Estimated by a model fitted to DFT

{"formula": "Pnma LaLuO3(100) on Cmc21 BaZnF4(010)", "xc": "estimated r²SCAN+rVV10", "work of separation (WoS) [J m⁻²]": 1.01}
{"formula": "P4/nmm ThOS(001) on I-42d AgInTe2(001)", "xc": "estimated r²SCAN+rVV10", "work of separation (WoS) [J m⁻²]": 0.45}
{"formula": "P4/mmm CuAu(101) on Aea2 Si2CN4(100)", "xc": "estimated r²SCAN+rVV10", "remark": "this method failed a lab check: work of separation", "work of separation (WoS) [J m⁻²]": 1.26}
{"formula": "Cmcm CrB(010)/Pnna GeAsSe(001) stack", "xc": "estimated r²SCAN+rVV10", "remark": "this method failed a lab check: work of separation", "work of separation (WoS) [J m⁻²]": 2.06}
{"formula": "P63/mmc AuSn(10-11)/Pmmn Cu3Al(100) stack", "xc": "estimated r²SCAN+rVV10", "work of separation (WoS) [J m⁻²]": 2.07}
{"formula": "P4/mmm Ba2Nb5O9(001)/Pm-3m FeRh(110) stack", "xc": "estimated r²SCAN+rVV10", "work of separation (WoS) [J m⁻²]": 2.03}
{"formula": "P-6m2 NbN(10-10) on Pbam PbZrO3(011)", "xc": "estimated r²SCAN+rVV10", "remark": "this method failed a lab check: work of separation", "work of separation (WoS) [J m⁻²]": 1.02}
{"formula": "Pnma Ni2Ge(001) on R-3c TeO3(01-12)", "xc": "estimated r²SCAN+rVV10", "remark": "this method failed a lab check: work of separation", "work of separation (WoS) [J m⁻²]": 3.35}
{"formula": "C2/m CoGe(100) on P63/mmc MoS2(0001)", "xc": "estimated r²SCAN+rVV10", "remark": "this method failed a lab check: work of separation", "work of separation (WoS) [J m⁻²]": 0.65}
{"formula": "Fm-3m NdSe(100) on R-3 Ba2BiSbO6(11-20)", "xc": "estimated r²SCAN+rVV10", "remark": "this method failed a lab check: work of separation", "work of separation (WoS) [J m⁻²]": 1.88}
{"formula": "Im-3m Cs(110)/P4/nmm BiOI(001) stack", "xc": "estimated r²SCAN+rVV10", "remark": "this method failed a lab check: work of separation", "work of separation (WoS) [J m⁻²]": 0.66}
{"formula": "P63/mmc Tl(0001)/R3m CsGeI3(11-20) stack", "xc": "estimated r²SCAN+rVV10", "remark": "this method failed a lab check: work of separation", "work of separation (WoS) [J m⁻²]": 0.25}
{"formula": "Li(110)/WO3(−101) interface", "xc": "estimated r²SCAN+rVV10", "remark": "this method failed a lab check: a work of adhesion's change between two substrates", "interfacial cleavage energy [J m⁻²]": 2.07}
{"formula": "Cmcm ZrSi(010)/I4/mcm W2B(211) stack", "xc": "estimated r²SCAN+rVV10", "work of separation (WoS) [J m⁻²]": 4.08}
{"formula": "Pm-3m ErMg(111)/I4/mmm In(101) stack", "xc": "estimated r²SCAN+rVV10", "work of separation (WoS) [J m⁻²]": 2.37}
{"formula": "Fm-3m CoSi2(110)/Fm-3m YH2(110) stack", "xc": "estimated r²SCAN+rVV10", "work of separation (WoS) [J m⁻²]": 2.44}
{"formula": "Fm-3m CeO2(111)/R-3m Ba3Nb2O8(0001) stack", "xc": "estimated r²SCAN+rVV10", "work of separation (WoS) [J m⁻²]": 0.45}
{"formula": "P42/mnm TaO2(110)/P6/mmm TaB2(10-12) stack", "xc": "estimated r²SCAN+rVV10", "work of separation (WoS) [J m⁻²]": 2.1}
{"formula": "P-4m2 CdZnTe2(112) [zincblende (110)]/I-42d AgGaSe2(101) stack", "xc": "estimated r²SCAN+rVV10", "work of separation (WoS) [J m⁻²]": 0.51}
{"formula": "P-62m Pd2Ge(11-21) on I4122 CdAs2(110)", "xc": "estimated r²SCAN+rVV10", "remark": "this method failed a lab check: work of separation", "work of separation (WoS) [J m⁻²]": 1.34}
{"formula": "Fd-3m LiGa(110)/I4/mcm CuAl2(110) stack", "xc": "estimated r²SCAN+rVV10", "work of separation (WoS) [J m⁻²]": 1.56}
{"formula": "Fm-3m NiSi2(110)/P63/mmc Co(0001) stack", "xc": "estimated r²SCAN+rVV10", "work of separation (WoS) [J m⁻²]": 3.81}
{"formula": "P42/mnm Ti2N(110) on Cmcm YGe(111)", "xc": "estimated r²SCAN+rVV10", "work of separation (WoS) [J m⁻²]": 2.63}
{"formula": "P4/mmm CoPt(100) on Cmcm ScGe(010)", "xc": "estimated r²SCAN+rVV10", "work of separation (WoS) [J m⁻²]": 3.88}